ML estimates for possibly hypothetical materials

Q: What does ML-r²SCAN give for Mn2PdGe (space group Amm2)?
A: The E_coh per atom is 3.88 eV/atom.

Q: What does ML-r²SCAN+rVV10 give for Cu6Si2GeS9 (space group P1)?
A: The E_coh per atom is 4.21 eV/atom.

Task: estimate the ML-r²SCAN result for Ni3HfAs2 (space group C2/m).
Answer: E_coh per atom 4.93 eV/atom

Task: estimate the ML-r²SCAN result for V14IrAu (space group Cmmm).
Answer: E_coh per atom 4.91 eV/atom

Task: estimate the ML-r²SCAN result for Pt3Au4Cr2 (space group Pmmn).
Answer: E_coh per atom 4.35 eV/atom

Task: estimate the ML-r²SCAN result for Pd2AgSn4 (space group R-3m).
Answer: E_coh per atom 3.68 eV/atom

Task: estimate the ML-r²SCAN result for InMnSr2S5 (space group P1).
Answer: E_coh per atom 4.21 eV/atom

Q: What does ML-r²SCAN give for Ga3Ni5La2 (space group Ibam)?
A: The E_coh per atom is 4.46 eV/atom.